Rough figures, taken from calculations and perturbed at random

## polar orthorhombic HfO₂ in Pca2₁, La-Ta pair (LaHf–TaHf)
approximate DFT-HSE06 results
remark: some electrons of La_Hf–Ta_Hf(-4) may be the host's own; La_Hf–Ta_Hf(-4) may not be converged
charge-state transition level (3-/4-) referenced to the VBM: 5.65 eV

## α-Al₂O₃, C-Hf pair (CO–HfAl)
approximate DFT-HSE06 results
charge-state transition level (2+/1+) referenced to the VBM: 2.18 eV

## wurtzite GaN in P63mc, Fe on Ga's site next to a vacancy of Ga
approximate DFT-HSE06 results
charge-state transition level (2-/3-) referenced to the VBM: 2.07 eV